ML-r2SCAN+rVV10 gives the cubic HfN(100)/bcc Ta(111) interface (remark: this method failed a lab check) a work of interfacial separation of 3.44 J m⁻². ML-r2SCAN+rVV10 predicts that the CsCl-type HoHg(110)/hexagonal CdSe(112̄0) interface (remark: this method failed a lab check) has a work of interfacial separation of 1.43 J m⁻². ML-r2SCAN+rVV10 predicts that the rhombohedral Y₂C(101̄4)/cubic Sr₃SnO(100) interface (remark: this method failed a lab check) has a work of interfacial separation of 1.30 J m⁻². ML-r2SCAN+rVV10 predicts that the cubic Mo₃Si(110)/orthorhombic BaMgF₄(010) interface (remark: this method failed a lab check) has a work of interfacial separation of 0.83 J m⁻². ML-r2SCAN+rVV10 predicts that the scheelite-type SrZnF₄(001)/trigonal BaMg₂Sb₂(0001) interface (remark: this method failed a lab check) has a work of interfacial separation of 0.97 J m⁻². ML-r2SCAN+rVV10 gives the trigonal SrMg₂As₂(101̄1)/cubic Ge(111) interface (remark: this method failed a lab check) a work of interfacial separation of 0.93 J m⁻². ML-r2SCAN+rVV10 predicts that the tetragonal Sn(100)/tetragonal ZnF₂(100) interface (remark: this method failed a lab check) has a work of interfacial separation of 0.34 J m⁻². ML-r2SCAN+rVV10 gives Pm-3m LuMg(110) on P63/mmc Tc(0001), fit 3 (remark: this method failed a lab check) a work of interfacial separation of 3.45 J m⁻². ML-r2SCAN+rVV10 gives the cubic ZnGa₂O₄(100)/cubic TiC(100) interface (remark: this method failed a lab check) a work of interfacial separation of 2.07 J m⁻². ML-r2SCAN+rVV10 gives Fm-3m Fe3Al(110) on P-3m1 HfS2(0001) (remark: this method failed a lab check) a work of interfacial separation of 1.12 J m⁻². ML-r2SCAN+rVV10 gives the monoclinic NbSb₂(201̄)/orthorhombic HfSi₂(010) interface (remark: this method failed a lab check) a work of interfacial separation of 2.15 J m⁻². ML-r2SCAN+rVV10 predicts that the cubic CaSe(100)/hexagonal Co(0001) interface (remark: this method failed a lab check) has a work of interfacial separation of 1.31 J m⁻². ML-r2SCAN+rVV10 gives the hexagonal MgTe(112̄0)/tetragonal CuInS₂(101) interface (remark: this method failed a lab check) a work of interfacial separation of 0.61 J m⁻². ML-r2SCAN+rVV10 gives the trigonal ZrS₂(0001)/PbFCl-type LaSF(001) interface (remark: this method failed a lab check) a work of interfacial separation of 0.38 J m⁻². ML-r2SCAN+rVV10 gives the tetragonal LaCuOSe(100)/chalcopyrite MgGeAs₂(001) interface, lattice match 2 (remark: this method failed a lab check) a work of interfacial separation of 0.95 J m⁻². ML-r2SCAN+rVV10 gives the cubic SrO(100)/rhombohedral CaSnF₆(011̄2) interface (remark: this method failed a lab check) a work of interfacial separation of 0.50 J m⁻². ML-r2SCAN+rVV10 gives the chalcopyrite CuAlTe₂(110)/orthorhombic ScAlN₂(100) [wurtzite (11-20)] interface, lattice match 4 (remark: this method failed a lab check) a work of interfacial separation of 1.11 J m⁻². ML-r2SCAN+rVV10 predicts that the trigonal ThCu₂P₂(0001)/orthorhombic K₂PtS₂(011) interface (remark: this method failed a lab check) has a work of interfacial separation of 0.62 J m⁻². ML-r2SCAN+rVV10 gives the L21 Co₂FeAl(100)/cubic LaS(100) interface (remark: this method failed a lab check) a work of interfacial separation of 2.12 J m⁻². ML-r2SCAN+rVV10 gives the orthorhombic Cu₃Sn(021)/cubic MgAg(110) interface (remark: this method failed a lab check) a work of interfacial separation of 1.94 J m⁻². ML-r2SCAN+rVV10 predicts that the 4H SiC(112̄0)/rhombohedral RbPrSe₂(101̄4) interface (remark: this method failed a lab check) has a work of interfacial separation of 0.85 J m⁻². ML-r2SCAN+rVV10 gives the trigonal MgAl₂C₂(0001)/tetragonal InGaSb₂(001) [zincblende (100)] interface (remark: this method failed a lab check) a work of interfacial separation of 0.77 J m⁻². ML-r2SCAN+rVV10 predicts that the cubic Ca(100)/cubic Ba₃SnO(100) interface (remark: this method failed a lab check) has a work of interfacial separation of 1.07 J m⁻². ML-r2SCAN+rVV10 predicts that Fd-3m YNi2(100) on R32 Ni3S2(01-12), fit 2 (remark: this method failed a lab check) has a work of interfacial separation of 3.33 J m⁻². ML-r2SCAN+rVV10 predicts that P41212 TeO2(101) on P42/m PdS(001) (remark: this method failed a lab check) has a work of interfacial separation of 0.65 J m⁻². ML-r2SCAN+rVV10 predicts that the tetragonal Sn(101)/bcc Mo(110) interface, lattice match 2 (remark: this method failed a lab check) has a work of interfacial separation of 2.95 J m⁻². ML-r2SCAN+rVV10 predicts that the trigonal PtSe₂(0001)/tetragonal GeO₂(100) interface (remark: this method failed a lab check) has a work of interfacial separation of 0.31 J m⁻². ML-r2SCAN+rVV10 gives Fm-3m SrO(100) on P-3m1 La2O3(0001), fit 2 (remark: this method failed a lab check) a work of interfacial separation of 0.75 J m⁻². ML-r2SCAN+rVV10 gives R-3m Bi2Se3(0001) on P2/c InTaO4(110) (remark: this method failed a lab check) a work of interfacial separation of 0.34 J m⁻². ML-r2SCAN+rVV10 gives P42/n Nb3Si(100) on Cmcm ScGe(010) (remark: this method failed a lab check) a work of interfacial separation of 2.90 J m⁻². ML-r2SCAN+rVV10 gives I-43d Cu15Si4(110) on F-43m ZnTe(110) (remark: this method failed a lab check) a work of interfacial separation of 1.22 J m⁻². ML-r2SCAN+rVV10 gives the bcc Li(100)/tetragonal SrTiN₂(001) interface (remark: this method failed a lab check) a work of interfacial separation of 0.98 J m⁻².